Compound & Space group & Theory & Reflectivity for light of wavelength 450 nm [%] \\
\hline
tetragonal Ga$_{16}$Ir$_{3}$Ni$_{21}$ & No. 139 & ML-r²SCAN & 44 \\
rhombohedral BaNiRh$_{2}$ & No. 160 & ML-r²SCAN & 54 \\
tetragonal ordered Ba$_{0.25}$Sr$_{0.75}$Ta & No. 123 & ML-r²SCAN & 45 \\
Sr3Au7S2 & R-3m & ML-r²SCAN & 38 \\